Estimates, from a fitted model

For each compound: ML-estimated Debye temperature [K]; ML-estimated melting point [K]; ML-estimated thermal conductivity [W/(m K)]; ML-estimated formation enthalpy per atom [eV per atom]
O0.3S0.7 194 348 3.0 -0.48
Nb0.72Hf0.28 204 2212 18 -0.06
Rb3SnTe3 125 907 0.53 -1.0
SrSi3 414 1228 10 -0.29
InAgAs 193 961 1.1 -0.11
CdTiNi2Sb2 299 1230 3.0 -0.46
SrCo3Zr4O12 543 2054 2.5 -3.0
ZnCd2 232 577 90 -0.01